Properties predicted by machine learning for known or invented materials (not simulated directly).

ML-r2SCAN+rVV10 with HSE06 band edges predicts that orthorhombic Sr$_3$SiO(010) covered by triclinic CaGe$_2$O$_5$(100), lattice match 4 has a valence-band offset (film minus the substrate) of -4.1 eV. ML-r2SCAN+rVV10 with HSE06 band edges predicts that cubic BN(110) covered by cubic CaS(100) has a valence-band offset (film minus the substrate) of 2.2 eV. ML-r2SCAN+rVV10 with HSE06 band edges predicts that P21 Te2O5(001) on Pnma Ba3GeO(010) has a valence-band offset (film minus the substrate) of -2.9 eV. ML-r2SCAN+rVV10 with HSE06 band edges gives cubic BaSnO$_3$(100) covered by cubic LiZnP(110), lattice match 4 a valence-band offset (film minus the substrate) of 2.8 eV.